Estimates, from a fitted model

Each compound, then its ML-estimated polycrystalline bulk modulus [GPa]
CuAuO2: 92
Li2.85Na0.15P: 32.8
Sn2C2: 139
MnTeO4: 123
LuPCu: 107
Ta2AlNb: 193
MoNbSi0.78V0.22: 231
CeMn0.5Ga0.5O3 (Pnma, No. 62): 165
TiGeO: 149
LiSc0.99Cr0.01SiO4: 129
AlMg (Pm-3m): 51
PbBi2Si4 (R-3m): 51
Sm1.96Ce0.04Ir2O7: 198
Gd0.5Tb0.5C2: 99
Ca3Al3N5: 126
Mn0.2Zn0.8CO3: 111
BPH9Ta2: 59
KCS2: 14.8
Al(IO3)3 (P63, No. 173): 37.9
Ir4In5: 165
Co3As: 154
Si13N2: 102
TaTlSb2W2O11: 65
Nb2Ni(BaS3)3: 55
AgO2: 79
Ta2InC: 206
RbTm3Mn3O11: 182
NbZrAlC: 162
Cr0.16Ir0.84O2: 290
SmBiO3: 84
ZrTiIrCo: 184
Zn0.89Fe0.11Se: 61